These calculated values have been blurred a little, so none is exact.

The hole barrier from the lower sheet into the upper for MoS2 on ZrS2 (remark: this method failed a lab check: barrier for holes), according to approximate r2SCAN+rVV10 with HSE06 band edges, is -0.92 eV.
In this work, the hole barrier from the lower sheet into the upper for 1L-InSe/1L-SnS2 (remark: this method failed a lab check: barrier for holes) at the approximate r2SCAN+rVV10 with HSE06 band edges level is -1.10 eV.
What does approximate r2SCAN+rVV10 with HSE06 band edges give for the hole barrier from the lower sheet into the upper of 1L-antimonene/1L-BiClTe (remark: this method failed a lab check: barrier for holes)? -1.35 eV.
The approximate r2SCAN+rVV10 with HSE06 band edges number for the hole barrier from the lower sheet into the upper of 1L-HfS2/1L-MoSi2N4 (remark: this method failed a lab check: barrier for holes) is 1.57 eV.
What does approximate r2SCAN+rVV10 with HSE06 band edges give for the hole barrier from the lower sheet into the upper of 1L-ZrS3/1L-HfNBr (remark: this method failed a lab check: barrier for holes)? -0.34 eV.
Modelling 1L-LaOCl/1L-HfSeS (remark: this method failed a lab check: barrier for holes) with approximate r2SCAN+rVV10 with HSE06 band edges, one finds that the hole barrier from the lower sheet into the upper is about 1.91 eV.
The approximate r2SCAN+rVV10 with HSE06 band edges functional places the hole barrier from the lower sheet into the upper for 1L-InSe/1L-BiITe (remark: this method failed a lab check: barrier for holes) at 0.37 eV.
For reference, the approximate r2SCAN+rVV10 with HSE06 band edges hole barrier from the lower sheet into the upper for BiI3 on In2Se3-down (remark: this method failed a lab check: barrier for holes) is 1.03 eV.
In approximate r2SCAN+rVV10 with HSE06 band edges, the hole barrier from the lower sheet into the upper associated with WTeS on WS2 (remark: this method failed a lab check: barrier for holes) is about 0.18 eV.
Note on 1L-LaOCl/1L-ZrNCl (remark: this method failed a lab check: barrier for holes): hole barrier from the lower sheet into the upper with approximate r2SCAN+rVV10 with HSE06 band edges is 0.6 eV.
The approximate r2SCAN+rVV10 with HSE06 band edges data give the hole barrier from the lower sheet into the upper for 1L-MoTeS/1L-WTeS (remark: this method failed a lab check: barrier for holes) as 0.2 eV.
In this work, the hole barrier from the lower sheet into the upper for 1L-PdSe2/1L-WSe2 (remark: this method failed a lab check: barrier for holes) at the approximate r2SCAN+rVV10 with HSE06 band edges level is 0.46 eV.
In approximate r2SCAN+rVV10 with HSE06 band edges, the hole barrier from the lower sheet into the upper associated with ScOBr on SnO (remark: this method failed a lab check: barrier for holes) is about 2.3 eV.
In approximate r2SCAN+rVV10 with HSE06 band edges, the hole barrier from the lower sheet into the upper associated with HfSeS on WS2 (remark: this method failed a lab check: barrier for holes) is about 0.74 eV.
Applied to 1L-LaOCl/1L-ZrSe3 (remark: this method failed a lab check: barrier for holes), approximate r2SCAN+rVV10 with HSE06 band edges gives the hole barrier from the lower sheet into the upper as about 2.03 eV.
At the approximate r2SCAN+rVV10 with HSE06 band edges level, the hole barrier from the lower sheet into the upper for HfSe3 on phosphorene (remark: this method failed a lab check: barrier for holes) is about 0.20 eV.
Note that the approximate r2SCAN+rVV10 with HSE06 band edges hole barrier from the lower sheet into the upper for 1L-Sb2Te2Se/1L-BiI3 (remark: this method failed a lab check: barrier for holes) is about -1.9 eV.
